Neural-network predictions

We ran ML-r2SCAN+rVV10 on RbSeBr (space group P3m1, No. 156) and found that its estimated energy band gap is 1.78 eV.

When the junction between InAs and AlxGa1−xSb (x = 0.25), strained to InP (001) is calculated with ML-HSE06 with spin–orbit coupling (remark: this method failed a lab check), the barrier height for electrons going from InAs to Al0.25Ga0.75Sb is 1.09 eV.